Surrogate-model predictions

surrogate HSE06 run on monoclinic HfO2 in P21/c, #14, pair made of Al replacing Hf and Mn replacing Hf (remark: shallow levels aren't counted) finished: trap level Et − Ev (+/0) = 0.89 eV
ML-estimated HSE06 run on 4H-SiC, pair made of B replacing C and Sn replacing C finished: binding energy of the complex (energy released on pairing) for neutral defects = 1.09 eV
estimated HSE06 run on hafnium zirconium oxide HfZrO4 in Pc, #7, pair made of Na replacing Zr and Y replacing Zr, ordered alloy finished: binding energy of the complex (energy released on pairing) for Fermi level at the host's own trapped hole's level = 0.59 eV
surrogate HSE06 run on α-quartz SiO2 in P3221, #154, pair made of Sn replacing Si and Y replacing Si finished: binding energy of the complex (energy released on pairing) for neutral defects = 0.27 eV
ML-estimated HSE06 run on wurtzite GaN in P63mc, #186, pair made of an interstitial Cl atom and an interstitial Li atom finished: binding energy of the complex (energy released on pairing) for EF = Ev + Eg/2 = -0.06 eV
estimated HSE06 run on Si-I, pair made of a substitutional Pd atom and an interstitial vanadium atom finished: binding energy of the complex (energy released on pairing) for Pd_Si′ + vanadium_i^{×} -> (Pd_Si-vanadium_i)′ = 1.51 eV
ML-HSE06 run on zircon-type HfSiO4, pair made of B replacing Si and Zn replacing Si finished: binding energy of the complex (energy released on pairing) for EF = Ev + Eg/2 = -0.5 eV
surrogate HSE06 run on beta-Ga2O3 in C2/m, #12, pair made of Zr replacing Ga and an interstitial Cu atom (remark: shallow levels aren't counted) finished: trap level Et − Ev (3+/2+) = 1.46 eV